* Sr₄Au₂GaSi₅ [P-6m2]: ML-r2SCAN vm 2.93 km s⁻¹
* CrIn₃Ga₄F₂₄ [Pmn2₁]: ML-r2SCAN vm 3.28 km s⁻¹
* MnPd₂Co [Fm-3m]: ML-r2SCAN vm 2.65 km s⁻¹
* Rb2CdSnO4 [I-4]: ML-r2SCAN vm 1.94 km s⁻¹
* LaNiCuAg₅ [Imm2]: ML-r2SCAN vm 1.88 km s⁻¹
* Ca2PtGe [R3m]: ML-r2SCAN+rVV10 vm 1.84 km s⁻¹
* BiNiO₂ [C2/m]: ML-r2SCAN vm 1.99 km s⁻¹
* ZrPdAu₄ [C2/m]: ML-r2SCAN vm 1.87 km s⁻¹
* CuCa2(PO4)2 [P41212]: ML-r2SCAN+U vm 3.79 km s⁻¹
* CaCdS2 [P4/mmm]: ML-r2SCAN vm 3.43 km s⁻¹
* La₄BSeO₄ [I4₁/amd]: ML-r2SCAN vm 3.11 km s⁻¹
* YSb (yttrium antimonide) [Fm-3m]: ML-r2SCAN vm 2.92 km s⁻¹
* CaInBi [Cmcm]: ML-r2SCAN+rVV10 vm 2.16 km s⁻¹
* BaSr₂B₆H₂₄O₂₄ [P2]: ML-r2SCAN+rVV10 vm 3.18 km s⁻¹
* Sc₃NiAu₂ [P4/mmm]: ML-r2SCAN vm 2.38 km s⁻¹
* Y₅TaSn₁₁P₄Au₅ [P4/mmm]: ML-r2SCAN vm 2.16 km s⁻¹
* Bi₂Se₂Te [Pnma]: ML-r2SCAN+rVV10 vm 1.46 km s⁻¹
* CeNi₃ [P6₃/mmc]: ML-r2SCAN vm 2.52 km s⁻¹
* CaAl₂Co₄PdRh₃ [P4/nmm]: ML-r2SCAN vm 3.08 km s⁻¹
* PdZnIrIn [F-43m]: ML-r2SCAN vm 1.86 km s⁻¹
* SrCo2Ag2GeTe7 [P3m1]: ML-r2SCAN+rVV10 vm 1.79 km s⁻¹
* CuRuGa12 [Amm2]: ML-r2SCAN vm 2.70 km s⁻¹
* HfZr2IrPt2Al3 [Amm2]: ML-r2SCAN vm 2.60 km s⁻¹
* ErHo₂O₄I [P4/mmm]: ML-r2SCAN vm 2.50 km s⁻¹